# Learned estimates of DFT results for real and hypothetical materials (not calculations)

ML-r2SCAN meta-GGA predicts that SiAl (space group Pnma, orthorhombic) has an elastic constant (C66) of 49.5 GPa. ML-r2SCAN+rVV10 gives SnHfSe<sub>4</sub> (space group C2/m, monoclinic) an elastic constant (C66) of 15.3 GPa. ML-r2SCAN meta-GGA gives Ce<sub>6</sub>ZnInFe<sub>5</sub>Ir<sub>9</sub> (space group P2/m, monoclinic) an elastic constant (C66) of 50.8 GPa. ML-r2SCAN meta-GGA predicts that MnPdPtZn (space group I-4m2, tetragonal) has an elastic constant (C66) of 90.6 GPa. ML-r2SCAN meta-GGA predicts that Al5 Ga1 In1 (space group No. 123) has an elastic constant (C66) of 18.8 GPa. ML-r2SCAN+rVV10 predicts that ordered In<sub>0.5</sub>Ga<sub>1.5</sub>Te<sub>0.75</sub>Se<sub>2.25</sub> (space group P2<sub>1</sub>, monoclinic) has an elastic constant (C66) of 21.6 GPa. ML-r2SCAN meta-GGA gives Eu<sub>3</sub>Al<sub>2</sub>P<sub>4</sub> (space group C2/c, monoclinic) an elastic constant (C66) of 36.2 GPa. ML-r2SCAN meta-GGA predicts that Mg<sub>3</sub>Al<sub>2</sub>N<sub>4</sub> (space group P2<sub>1</sub>/c, monoclinic) has an elastic constant (C66) of 102.6 GPa. ML-r2SCAN+rVV10 gives RbPHSe<sub>3</sub> (space group C2/m, monoclinic) an elastic constant (C66) of 8.0 GPa. ML-r2SCAN meta-GGA gives LaAu<sub>3</sub>Ag<sub>2</sub> (space group Cmcm, orthorhombic) an elastic constant (C66) of 19.6 GPa. ML-r2SCAN meta-GGA predicts that Sr<sub>3</sub>Zr<sub>3</sub>Zn<sub>2</sub>CuAu<sub>3</sub> (space group Pmn2<sub>1</sub>, orthorhombic) has an elastic constant (C66) of 29.0 GPa. ML-r2SCAN+rVV10 predicts that Sr2GaSnAs (space group P21/m) has an elastic constant (C66) of 21.5 GPa.